Surrogate-model predictions

marcasite-type NiSb2(101) covered by cubic TiIr3(111) by estimated r2SCAN+rVV10 => work of separation 2.6 J/m²
hexagonal perovskite Ba5Nb4O15(0001) covered by tetragonal ZrH2(101) by estimated r2SCAN+rVV10 (remark: this method failed a lab check: work of separation) => work of separation 0.5 J/m²
cubic PbS(110) covered by C15 YPt2(110) by estimated r2SCAN+rVV10 (remark: this method failed a lab check: work of separation) => work of separation 1.5 J/m²
tetragonal Pd4S(100) covered by C15 ZrW2(110) by estimated r2SCAN+rVV10 => work of separation 4.9 J/m²
bcc Na(100) covered by hexagonal V2AlC(10-10) by estimated r2SCAN+rVV10 => work of separation 0.9 J/m²
Fm-3m Co(110) on P63/mmc Cr2AlC(10-10) by estimated r2SCAN+rVV10 => work of separation 2.6 J/m²
hexagonal ZrNi3(0001) covered by hexagonal YB2(10-10) by estimated r2SCAN+rVV10 => work of separation 4.6 J/m²
monoclinic As2S3(010) covered by cubic BeS(110) by estimated r2SCAN+rVV10 => work of separation 0.2 J/m²